Rough figures, taken from calculations and perturbed at random.

The approximate HSE value of the pairing energy for neutral pair from neutral constituents (energy released on pairing) for the W–vacancy complex (WHf–VHf) in HfZrO₄ (Pc, no. 7, long-range-ordered alloy) (remark: W_Hf–v_Hf can rearrange into a lower defect; v_Hf(0) can rearrange into a lower defect; the host may rearrange around v_Hf(0); v_Hf can rearrange into a lower defect; a level of W_Hf–v_Hf may be missing) is 4.01 eV.
The entry for the H–H complex (Hᵢ–Hᵢ) in α-SnO (P4/nmm, no. 129) records the approximate HSE pairing energy for neutral pair from neutral constituents (energy released on pairing) as about 1.09 eV.
Within the approximate HSE approximation, the pairing energy for neutral pair from neutral constituents (energy released on pairing) for the Nb–Sn complex (NbHf–SnHf) in baddeleyite-type HfO₂ takes the value about 0.4 eV.
Approximate HSE pairing energy for neutral pair from neutral constituents (energy released on pairing) for F substituting for C paired with vanadium substituting for Si in 4H-SiC: 1.92 eV.
Question: For the F–Ti complex (FO–TiHf) in m-HfO₂, what is the pairing energy for neutral pair from neutral constituents (energy released on pairing) in approximate HSE? Answer: 2.38 eV.
System: the F–Sc complex (FC–ScSi) in 4H-SiC; functional: approximate HSE; pairing energy for neutral pair from neutral constituents (energy released on pairing): about 4.29 eV.
What does approximate HSE give for the pairing energy for neutral pair from neutral constituents (energy released on pairing) of the Al–Cl complex (AlZn–ClO) in B4 ZnO? about -1.73 eV.
Method: approximate HSE; property: pairing energy for neutral pair from neutral constituents (energy released on pairing); structure: the Si–vacancy complex (SiSb–VGa) in GaSb-I (remark: Si_Sb–v_Ga can rearrange into a lower defect); value: about 0.12 eV.
The value we adopt for the approximate HSE pairing energy for neutral pair from neutral constituents (energy released on pairing) of Na on Sn's site next to Na on Sn's site in α-SnO (P4/nmm) is about -0.13 eV.
For the B–F complex (BC–FC) in 4H-SiC, we find the approximate HSE pairing energy for neutral pair from neutral constituents (energy released on pairing) to be about 3.56 eV.
The table lists the approximate HSE pairing energy for neutral pair from neutral constituents (energy released on pairing) for the P–H complex (P_Si–Hᵢ) in zircon-type HfSiO₄ as 4.02 eV.
The approximate HSE value of the pairing energy for neutral pair from neutral constituents (energy released on pairing) for the P–P complex (PTe–PTe) in cubic CdTe (remark: the host may rearrange around P_Te–P_Te(0)) is 0.42 eV.
Within the approximate HSE approximation, the pairing energy for neutral pair from neutral constituents (energy released on pairing) for the F–Sc complex (FO–ScHf) in baddeleyite-type HfO₂ takes the value about 5.3 eV.
